## amorphous Ta2O5-WO3-Al2O3 (30.4 mol% Ta2O5 and 14.5 mol% Al2O3, balance WO3)
ML-r2SCAN+rVV10 results
remark: a learned potential made the glass
elastic modulus: 57 GPa

## amorphous S36Ag34As30
ML-r2SCAN+rVV10 results
remark: a learned potential made the glass
elastic modulus: 36.4 GPa

## amorphous Se49S43Cu8
ML-r2SCAN+rVV10 results
remark: a learned potential made the glass
elastic modulus: 12.8 GPa

## amorphous Al2O3-ZnO-SnO2 (28.2 mol% Al2O3 and 26.9 mol% SnO2, balance ZnO)
ML-r2SCAN+rVV10 results
remark: a learned potential made the glass
elastic modulus: 126 GPa

## amorphous Co44Al34Y22
ML-r²SCAN results
remark: a learned potential made the glass; the modulus is about 15% above a fully relaxed glass's
elastic modulus: 94 GPa

## amorphous As56Se35P9
ML-r2SCAN+rVV10 results
remark: a learned potential made the glass
elastic modulus: 19.8 GPa

## amorphous W0.6In0.4O2.4
ML-r2SCAN+rVV10 results
remark: a learned potential made the glass
elastic modulus: 51.1 GPa

## amorphous B74Y14P12 oxide
ML-r2SCAN+rVV10 results
remark: a learned potential made the glass
elastic modulus: 51.2 GPa

## amorphous Si0.78Y0.16B0.06OxNy (N/(N+O) = 0.2)
ML-r2SCAN+rVV10 results
remark: a learned potential made the glass
elastic modulus: 94 GPa

## amorphous Hf0.65Te0.35OxNy (N/(N+O) = 0.29)
ML-r2SCAN+rVV10 results
remark: a learned potential made the glass
elastic modulus: 111 GPa

## amorphous In2O3-SiO2 (49.6 mol% SiO2, balance In2O3)
ML-r2SCAN+rVV10 results
remark: a learned potential made the glass
elastic modulus: 93 GPa

## amorphous ZnO-GeO2-WO3-In2O3 (37.3 mol% GeO2, 16.6 mol% WO3 and 3.6 mol% In2O3, balance ZnO)
ML-r2SCAN+rVV10 results
remark: a learned potential made the glass
elastic modulus: 68 GPa

## amorphous Se46Ge36Si18
ML-r2SCAN+rVV10 results
remark: a learned potential made the glass
elastic modulus: 32.8 GPa

## amorphous C97B3 (mass density 2.781 g cm⁻³)
ML-r2SCAN+rVV10 results
remark: a learned potential made the glass
elastic modulus: 518 GPa

## amorphous In17Sb12Se71
ML-r2SCAN+rVV10 results
remark: a learned potential made the glass
elastic modulus: 22.9 GPa

## amorphous Si0.91Ca0.09OxNy (N/(N+O) = 0.59)
ML-r2SCAN+rVV10 results
remark: a learned potential made the glass
elastic modulus: 165 GPa

## amorphous Te43Al31B20Ti6 oxide
ML-r2SCAN+rVV10 results
remark: a learned potential made the glass
elastic modulus: 58 GPa

## amorphous Co62P23Fe15
ML-r²SCAN results
remark: a learned potential made the glass; the modulus is about 15% above a fully relaxed glass's
elastic modulus: 165 GPa

## amorphous Si0.65N0.24H0.11 (mass density 2.864 g cm⁻³)
ML-r2SCAN+rVV10 results
remark: a learned potential made the glass
elastic modulus: 177 GPa

## amorphous B2O3-SiO2-HfO2-P2O5 (38 mol% SiO2, 16.1 mol% HfO2 and 2.9 mol% P2O5, balance B2O3)
ML-r2SCAN+rVV10 results
remark: a learned potential made the glass
elastic modulus: 43.1 GPa

## amorphous Ti50Al29Si21 oxide
ML-r2SCAN+rVV10 results
remark: a learned potential made the glass
elastic modulus: 110 GPa

## amorphous C58Ge42 (mass density 2.710 g cm⁻³)
ML-r2SCAN+rVV10 results
remark: a learned potential made the glass
elastic modulus: 233 GPa

## amorphous Si87Al7Sr6 oxide
ML-r2SCAN+rVV10 results
remark: a learned potential made the glass
elastic modulus: 68 GPa

## amorphous As74Ga20Al6 oxynitride with 50% N
ML-r2SCAN+rVV10 results
remark: a learned potential made the glass
elastic modulus: 86 GPa